Ti2Te3 in F-43m by ML-r2SCAN+rVV10 => resistivity times mean free path 109 ×10⁻¹⁶ Ω m²
Mn3Nb5V2P5 in Pnma by ML-DFT (r2SCAN) => Debye temperature 550 K
CaSr7ZrTi7O24 in R3m by ML-r2SCAN+U => vibrational free energy (100 K) 57.5 meV/atom
Bi2OS2 in Ibam by ML-DFT (r2SCAN) => r2SCAN gap without the coupling 1.47 eV